Rough figures, taken from calculations and perturbed at random.

For a carbon–fluorine defect pair (C(O)–F(O)) in alpha-Al2O3, the approximate PBE0 (2+/3+) triple donor level above the valence band is about 2.5 eV.
Estimated conduction band lineup (In0.5Ga0.5P measured from GaAs) for the interface of In0.5Ga0.5P grown on (001) GaAs (approximate DFT-HSE06): about 0.09 eV.
The approximate DFT-HSE06 number for the partitioning energy (bulk In0.5Al0.5As minus bulk In0.5Ga0.5As) of Fe in place of Al, Ga or In at the interface of In0.5Al0.5As on In0.5Ga0.5As(001) (1.44×10¹⁴ per cm²) is 0.12 eV.
Checked the approximate DFT-HSE06 E_b for neutral pair from neutral constituents (isolated defects minus complex) for a hafnium–scandium defect pair (Hf(Zr)–Sc(Zr)) in monoclinic ZrO2 (P2_1/c, #14) and got about -0.02 eV.
For vacancy-assisted diffusion of substitutional carbon on germanium sites in diamond-cubic Ge (Fd-3m, #227, neutral) (remark: The final single points moved r2SCAN's barrier by -0.16 eV, so it depends on the k-points, or on which electronic state a run finds; At the lowest form or the saddle a carrier is only weakly bound, and spreads over much of the supercell), the barrier to long-range migration in three dimensions expected from approximate DFT-r2SCAN is about 2.1 eV.
The approximate DFT-HSE06 E_b for Fermi level at the conduction band minimum (isolated defects minus complex) for a magnesium–tin defect pair (Mg(In)–Sn(In)) in zinc-blende InP is about 0.11 eV.
Approximate DFT-r2SCAN predicts the upper limit of the migration energy for three-dimensional diffusion for diffusion of interstitial germanium in hexagonal La2O3 (P-3m1, #164, +4 charge state) (remark: The lowest form's or the saddle's largest moves, in the smaller cell and then in HSE06, add up to over 0.8 Å, so HSE06's value is less sure) to be about 2.67 eV.
With exchange and correlation described by approximate DFT-HSE06, the E_b for neutral pair from neutral constituents (isolated defects minus complex) for a vacancy–hydrogen defect pair (V(Zn)–H(i)) in wurtzite ZnO (P6_3mc, #186) is about 4.32 eV.
Here the relative energy ΔE (Si site, Si atomic layer 6, main interface site = 0) for Sn in place of Ge or Si at the interface of Si0.5Ge0.5 on Si(001) (1.69×10¹⁴ per cm²) (remark: the alloy is an ordered stand-in) is given by approximate DFT-r2SCAN as about -0.01 eV.
The entry for TaON (11-1) grown on AgI (100) records the approximate r2SCAN+rVV10 with HSE06 band edges conduction band lineup (film measured from the substrate) as -0.6 eV.
Within the approximate DFT-r2SCAN approximation, the ΔE_seg (GaAs bulk → interface) for Mg substituting for Al or Ga at the Al0.5Ga0.5As/GaAs(001) interface (0.78×10¹⁴ per cm²) takes the value 0.01 eV.
The approximate DFT-HSE06 result for the metastable (1+/2+) double donor level above the valence band of a carbon–lithium defect pair (C(N)–Li(Ga)) in wurtzite GaN (remark: C_N–Li_Ga can rearrange into a lower defect) is about 0.99 eV.
In approximate DFT-HSE06, the migration barrier along [0 0 1] associated with diffusion of interstitial titanium in rutile GeO2 (P4_2/mnm, #136, +4 charge state) (remark: In r2SCAN a form with the displaced host atom further from the guest, or the host further rearranged, lies up to 0.3 eV below the lowest compact form) is 1.28 eV.
Checked the approximate r2SCAN+rVV10 energy per unit area to separate the interface into unrelaxed slabs for Td-MoTe2/1L SnS2 and got about 0.31 J m⁻².
